Estimated by a model fitted to DFT

At the estimated r²SCAN+rVV10 level, Tl(0001) in contact with MnP-type IrSi(011) (remark: this method has passed no lab check, and failed one on pairs that react) shows a separation work of 1.47 J m-2.

According to estimated r²SCAN+rVV10, the Cu2WS4(001)/NaLuS2(10-14) interface has an ideal work of separation (W_sep) of 0.42 J m-2.

According to estimated r²SCAN+rVV10, the SiC(110) (F-43m)/Sr3BiN(110) interface has an ideal work of separation (W_sep) of 1.51 J m-2.

At the estimated r²SCAN+rVV10 level, La(111) in contact with calcite-type MgCO3(10−14) (remark: this method failed a lab check: a work of adhesion's change between two substrates) shows a separation work of 0.63 J m-2.

At the estimated r²SCAN+rVV10 level, Pm-3m ThRh3(100) on I4/mmm NbPd3(001) shows an ideal work of separation (W_sep) of 6.85 J m-2.

At the estimated r²SCAN+rVV10 level, the BeSe(110)/MgF2(110) interface shows an ideal work of separation (W_sep) of 0.41 J m-2.

According to estimated r²SCAN+rVV10, the Hf5Ge3(0001)/NiSi2(111) interface has an ideal work of separation (W_sep) of 3.16 J m-2.

According to estimated r²SCAN+rVV10, the TaC(100)/SrTa4O11(10-12) interface (remark: this method failed a lab check: work of separation) has an ideal work of separation (W_sep) of 1.25 J m-2.